Neural-network predictions for known or invented materials:

crystal & space group & theory & result \\
\hline
cubic Pt$_{3}$La$_{3}$Se$_{4}$ & I-43d, cubic & ML-r2SCAN+rVV10 & reflectance at the dip 31.9 % \\
triclinic Rb$_{5}$Ge$_{2}$O$_{4}$ & P-1, triclinic & ML-r2SCAN meta-GGA & hole density-of-states effective mass 4.5 m₀ \\